At the ML-DD-RSH-CAM level, a Sc antisite on the Sr site in SrSc2S4 (space group Fddd, no. 70) (remark: further charges may be stable) shows an acceptor ionization energy (0/-1) of 3.2 eV.
At the ML-r2SCAN+rVV10 level, P63/mmc Ho(0001) on P212121 BaGeO3(001) (remark: this method failed a lab check) shows a work of separation per unit area of 1.3 J/m^2.
At the ML-RPBE level, the (10-1) surface plane of SrCu3Si2 (space group C2/m, no. 12) shows an energy of adsorption of CO (GGA-RPBE) of -0.7 eV.
According to ML-DFT (r2SCAN), amorphous Hf47Sr32Zr21 oxide (remark: a learned potential made the glass) has an εs of 17.
At the ML-DFT (r2SCAN) level, RhV7 (space group Im-3m) shows a bulk elastic modulus of 211 GPa.
At the ML-r2SCAN+rVV10 level, the CoC2N2Se2 bilayer (remark: this method failed a lab check) shows a separation energy per unit area of 0.23 J/m^2.
According to an ML model of the study of a defect (r2SCAN, against HSE06's band edges, with one trapped carrier's self-interaction removed), a Sb-for-Te substitution in BaTe2O6 (space group Cmcm, no. 63) (remark: further charges may be stable) has a ΔHf of the defect at EF = E_VBM + Eg/2 in its most favorable growth limit of 0.7 eV.
At the ML-r2SCAN+rVV10 level, amorphous Al13.3Hf9.5Lu8.8La6.5O61.9 (remark: a learned potential made the glass) shows a formation energy relative to the pure elements of -3.6 eV per atom.
At the ML-r2SCAN with HSE06 band edges level, P on Si's site in CdSiAs2 (space group I-42d) (in the growth that favours it most) (remark: further charges may be stable) shows a formation energy (EF = Eg/2) of 0.9 eV.
At the ML-r2SCAN+rVV10 level, the (01-18) surface plane of Mg2TeS (space group R3m, no. 160) shows a surface formation energy of 0.5 J/m^2.
At the ML model of the study of a defect (r2SCAN, against HSE06's band edges) level, La on Sr's site in SrV2O6 (space group C2/m) (remark: further charges may be stable) shows a ΔHf of the defect at EF = E_VBM + Eg/2 in its most favorable growth limit of -0.4 eV.
At the ML-DFT (r2SCAN) level, the (001) surface plane of Gd6C3Cl5 (space group C2/m, no. 12) shows a surface formation energy of 0.2 J/m^2.